Machine-learning estimates, not calculations

Crystal, Method, Remark, Ideal work of separation (W_sep) [J m-2]
P4/nmm ThOSe(001) on Fm-3m BaO(100), surrogate r2SCAN+rVV10, -, 0.45
monoclinic CuAl(11-2)/hexagonal chromium disilicide (10-10), surrogate r2SCAN+rVV10, this method failed a lab check: work of separation, 3.39